{"formula": "Pr2Ti2Mn3Cu2Sb5", "sg": "P4/nmm, No. 129", "xc": "ML-r2SCAN", "formation energy [eV/atom]": -0.59}
{"formula": "bilayer Nb2PdS6", "xc": "ML-r2SCAN+rVV10", "remark": "this method failed a lab check", "work of separation W_sep [J m⁻²]": 0.350}